Estimated by a model fitted to DFT

compound & functional & work of separation [J/m²] \\
\hline
Pnma PtSi(011)/Cmcm Zr$_{3}$AlN(001) & estimated r²SCAN+rVV10 & 3.45 \\